Estimates for ideal, clean interfaces

{"compound": "HfW2 (110) [Fd-3m]/RuO2 (100) [P42/mnm] interface", "method": "surrogate r2SCAN+rVV10", "W_sep [J/m²]": 6.23}
{"compound": "Ta2Te3 (20-1) [C2/m]/HfSiS (001) [P4/nmm] interface", "method": "surrogate r2SCAN+rVV10", "W_sep [J/m²]": 0.33}
{"compound": "AgAuF4 (110) [I4/mcm]/ZnGeP2 (110) [I-42d] interface", "method": "surrogate r2SCAN+rVV10", "W_sep [J/m²]": 1.18}
{"compound": "anti-CdI2-type Nb2C (01−11)/Cu (001) interface", "method": "surrogate r2SCAN+rVV10", "remark": "this method has passed no lab check, and failed one on pairs that react", "W_sep [J/m²]": 3.28}
{"compound": "CdTe (100) [F-43m]/KO (010) [Cmce] interface", "method": "surrogate r2SCAN+rVV10", "W_sep [J/m²]": 0.69}
{"compound": "Pd (110) [Fm-3m]/BaTiO3 (100) [P4mm] interface", "method": "surrogate r2SCAN+rVV10", "remark": "this method failed a lab check: work of separation", "W_sep [J/m²]": 1.76}
{"compound": "PtSn2 (111) [Fm-3m]/La2O2Te (103) [I4/mmm] interface", "method": "surrogate r2SCAN+rVV10", "remark": "this method failed a lab check: work of separation", "W_sep [J/m²]": 0.72}
{"compound": "R-3m YOF(01-12) on F-43m GaP(111)B", "method": "surrogate r2SCAN+rVV10", "W_sep [J/m²]": 1.01}